Properties predicted by machine learning for real and hypothetical materials (not simulated directly).

At the ML-r²SCAN+rVV10 level, Y14AgTe10Se10 (Fm-3m) shows a reflectance (dip in reflectance) of 23 %.

According to ML-DFT-r2SCAN, intermetallic VPdRu (P-6m2, hexagonal) has a reflectance (dip in reflectance) of 63 %.

At the ML-DFT-r2SCAN level, Ca$_{6}$Tm$_{15}$Te$_{8}$S$_{16}$ (Cm, monoclinic) shows a reflectance (dip in reflectance) of 14 %.

At the ML-DFT-r2SCAN level, intermetallic Ni$_{3}$PdIn$_{3}$Sn$_{2}$ (P-62m, hexagonal) shows a reflectance (dip in reflectance) of 49 %.

According to ML-DFT-r2SCAN, intermetallic CaPdSn (P-62m, hexagonal) has a reflectance (dip in reflectance) of 42 %.

At the ML-DFT-r2SCAN level, Hf$_{4}$MnV$_{3}$Fe$_{3}$Mo$_{3}$ (Pccm, orthorhombic) shows a reflectance (dip in reflectance) of 54 %.

According to ML-DFT-r2SCAN, ScCo9Ga2 (P4/mmm) has a reflectance (dip in reflectance) of 52 %.

According to ML-DFT-r2SCAN, MgHfPt (P4/nmm) has a reflectance (dip in reflectance) of 45 %.